Approximate values from a learned model for real and hypothetical materials:

With ML-r2SCAN+rVV10, we obtain for Au₂RuTe₃(10-1) (Pm, monoclinic) a workfunction of 4.8 eV.
With ML-DFT-r2SCAN, we obtain for CsSi₂(0001) (P6₂22, hexagonal) a workfunction of 1.7 eV.